Surrogate-model predictions

## beta-Ga₂O₃, molybdenum-carbon pair (Mo_Ga–Cᵢ)
ML-HSE06 results
binding energy (energy cost of separating the pair) for Fermi level at the conduction band minimum: 0.63 eV

## wurtzite AlN (space group P6₃mc, no. 186), arsenic-iron pair (As_N–Fe_Al)
estimated HSE06 results
binding energy (energy cost of separating the pair) for As_N× + Fe_Al′ -> (As_N-Fe_Al)′: 0.52 eV

## monoclinic ZrO2 (space group P21/c), Al on Zr's site next to Ba on Zr's site
ML-predicted HSE06 results
binding energy (energy cost of separating the pair) for Fermi level at the conduction band minimum: 0.57 eV

## monoclinic HfO₂ (space group P2₁/c, no. 14), silicon-tungsten pair (Si_O–W_Hf)
ML-HSE06 results
binding energy (energy cost of separating the pair) for Si_O• + W_Hf• -> (Si_O-W_Hf)••: 1.64 eV

## diamond-cubic Ge (space group Fd-3m), Sn on Ge's site next to Te on Ge's site
ML-predicted HSE06 results
binding energy (energy cost of separating the pair) for neutral defects: 0.06 eV

## 4H-SiC, complex of beryllium replacing silicon and vanadium replacing silicon
ML-predicted HSE06 results
binding energy (energy cost of separating the pair) for Fermi level at the valence band maximum: 0.37 eV

## α-quartz SiO2 (space group P3221), Zn on Si's site next to interstitial N
estimated HSE06 results
binding energy (energy cost of separating the pair) for neutral defects: 4.02 eV

## Cu2 O1 (space group Pn-3m, no. 224), bromine-iron pair (Br_O–Fe_Cu)
ML-predicted HSE06 results
binding energy (energy cost of separating the pair) for Br_O′ + Fe_Cu× -> (Br_O-Fe_Cu)′: 0.4 eV